Estimated by a model fitted to DFT

Task: estimate the surrogate r²SCAN+rVV10 result for P63/mmc Tl(10-10) on P4/n SrBr2(110) (remark: this method failed a lab check: work of separation).
Answer: ideal work of separation (W_sep) 0.27 J m⁻²